# Learned estimates of DFT results for possibly hypothetical materials (not first-principles results)

Within ML-r2SCAN+rVV10, CaAg(001) on top of Bi₄Ge₃O₁₂(110) (remark: this method failed a lab check) is found to have a work of interfacial separation of 2.38 J/m2. Rh₄Pd₂Be₅ (I4mm) was studied in ML-r2SCAN, where its bulk modulus K equals 208 GPa. Within ML-r2SCAN+rVV10, Si₀.₄₈B₀.₂₆W₀.₂₆O₁.₄₂N₀.₄₇ glass (remark: a learned potential made the glass) is found to have a mass density of 3.95 g/cm³. Within ML-r2SCAN, Ca₂Rh₃Si (R3̄m) is found to have a Drude plasma energy ħΩ_p of 4.32 eV. Na₂Pb₃S₄ (R3̄m) was studied in ML-r2SCAN+rVV10, where its hole effective mass equals 0.51 m_0. Nitrogen on the tellurium site (NTe) in Cu₂CdSnTeSe₃ (Cm) was studied in ML-r2SCAN+rVV10 with HSE06 band edges (remark: further charges may be stable), where its (0/-1) charge transition level above the VBM equals 0.01 eV. an amorphous SiO₂/HfO₂ stack with an oxide layer whose cations are 50% samarium and 50% vanadium was studied in ML-r2SCAN (remark: a learned potential made the glass; this method failed a lab check; the HfO2 is largely crystalline), where its V_t shift equals -0.288 V. Within ML-r2SCAN+rVV10, K₂PS₅ (P1̄) is found to have a r2SCAN-BTE orientationally averaged lattice thermal conductivity at room temperature in the isotopically pure limit of 0.51 W/(m K). Within ML-r2SCAN, the neutral aluminum vacancy (VAl) in YbPdAl₂ (Cmcm) (Al-rich) is found to have a formation energy E_f of 2.12 eV. The (0001) surface plane of LiBiS₂ (R3̄m) (from the bulk band edges) was studied in ML-r2SCAN, where its ionisation energy equals 4.41 eV. ordered Zn₀.₅Mg₀.₅S (Pna2₁) was studied in ML-r2SCAN, where its clamped-ion dielectric permittivity ε(∞) equals 4.48. Within ML-r2SCAN+U, RaSr₂Co₃Te₂O₁₃ (P2₁/c) is found to have a CBM effective mass of 0.58 m_0.